Estimates, from a fitted model

Columns: ML-estimated energy gap [eV]; ML-estimated enthalpy of formation [eV/atom]
K₀.₁₉Rb₁.₈₁NiO₂: 2.45 -1.4
Cr1.99Mn0.01O3: 3.22 -2.4
K2NbAgSe4: 2.15 -1.0
K₂Se₀.₉S₀.₁O₄: 5.21 -1.7
Al7 Ga6 N13: 4.63 -1.2
As₀.₇₆P₀.₂₄: 0.29 -0.01
Ga2Se5: 1.94 -0.52
CoK1.99Se2Tl0.01: 1.92 -1.0